Fr2NaNbS4 (P-1)
functional: ML-r²SCAN+rVV10
mean electron effective mass: 2.25 m_e

Ba4Zr3RuO12 (I4mm), (1 1 0) surface plane
functional: ML-r2SCAN meta-GGA
surface energy: 1.27 J/m2